Compound	Functional	Remark	Electron barrier from the first layer into the second [eV]
InGaSb (In content 6.25%)/AlAsSb (Sb content 81.25%) heterojunction, coherently strained to (110)-oriented InP	ML-HSE06 + SOC	this method failed a lab check	0.05
Al0.6875Ga0.3125Sb/AlAs0.3125Sb0.6875 on Al0.0625Ga0.9375Sb(001)	ML-HSE06 + SOC	this method failed a lab check	-0.25
magnesium sulfide/InAlP (In content 25%) heterojunction, coherently strained to (001)-oriented InP	ML-HSE06 + SOC	this method failed a lab check	-0.65
In0.4375Al0.125Ga0.4375P/In0.5Ga0.5P on AlAs(001)	ML-HSE06 + SOC	this method failed a lab check	-0.12